Machine-learning estimates, not calculations

ML-estimated HSE06 hybrid DFT predicts that B_Si–Ca_Si in 4H-silicon carbide (No. 186) (remark: shallow levels aren't counted) has a transition level above valence band (+1/0) of 0.32 eV.

ML-HSE06 hybrid DFT predicts that Bi_Ge–O_Ge in α-germanium (remark: shallow levels aren't counted) has a transition level above valence band (0/-1) of 0.5 eV.

ML-predicted HSE06 hybrid DFT gives F_O–La_Ti in rutile titanium dioxide (No. 136) a binding energy (positive if they attract) (F_O(+1) + La_Ti(0) → F_O–La_Ti(+1)) of 0.15 eV.

ML-HSE06 hybrid DFT gives S_As–S_As in cubic boron arsenide (No. 216) a binding energy (positive if they attract) (Fermi level at mid-gap) of -0.43 eV.

ML-HSE06 hybrid DFT gives Mo_Cd–Ta_Cd in zinc blende cadmium telluride a binding energy (positive if they attract) (Mo_Cd(0) + Ta_Cd(+1) → Mo_Cd–Ta_Cd(+1)) of 0.13 eV.

ML-HSE06 hybrid DFT predicts that P_O–Sc_Si in alpha-quartz silica (No. 154) (remark: shallow levels aren't counted) has a transition level above valence band (-1/-2) of 5.44 eV.

surrogate HSE06 hybrid DFT gives V_O-mediated C_O diffusion in HfSiO₄ (hafnium silicate) (No. 141) (zircon-type, q = +2) a migration barrier of 2.29 eV.

ML-predicted HSE06 hybrid DFT gives Ti_Al–Cuᵢ in corundum (alumina) (remark: shallow levels aren't counted) a transition level below conduction band (+2/+1) of 4.55 eV.